Estimated by a model fitted to DFT

{"formula": "polar orthorhombic HfO2", "case": "nearest-neighbour pair of one Na atom in an interstitial position and La at a site normally held by Hf", "xc": "estimated HSE06", "binding energy (positive if they attract) (La_Hf(-1) + Na_i(-1) → La_Hf–Na_i(-2)) [eV]": 0.34}
{"formula": "4H-SiC", "case": "N-on-Si substitution with Ti on the Si sublattice as its nearest neighbour", "xc": "estimated HSE06", "complex binding energy with E_F at the valence band's top [eV]": 0.32}